Estimates, from a fitted model

# ML-estimated band-gap energy [eV]; ML-estimated bulk modulus K [GPa]; ML-estimated volume per atom [Å³]; ML-estimated thermal conductivity k [W/mK]
V3As0.05Sb0.95Pb3O12 | 2.7 57 14.19 1.14
ScInS₃ | 2.1 46.4 22.6 2.64
Nd₃GaCuSe₇ | 1.8 60 24.4 0.85
Rb₀.₉K₀.₁F | 9.9 28.1 22.5 1.34
Rb₀.₂₅Cs₀.₇₅ErS₂ | 3.8 46.3 28.1 1.83
Na₂AsAu₂S₇ | 1.9 22.5 23.3 0.96
Cd0.8Ga2.1Ag0.1Te3.8S0.2 | 1.5 34.4 30.8 1.22
CoNi(CN)₄ | 3.0 42.0 16.09 4.60
Ge₀.₅Ca₀.₅Se (Fm-3m) | 1.3 48.2 25.0 1.55
Ag₃TePS₃ | 1.9 39.0 23.0 0.271
Ba3Gd2(PO4)4 | 6.7 85 13.73 2.07
Sn₀.₀₃Ge₀.₉₇Se | 1.1 34.6 23.3 1.39
Sb0.1Bi0.9TeBr | 0.64 22.6 34.0 0.61
Ba2Ta2O7 | 4.0 106 14.54 1.75
Rb2SnI3F3 | 1.9 14.5 30.9 0.69
SrMgSO (P6₃mc) | 4.2 72 18.91 3.87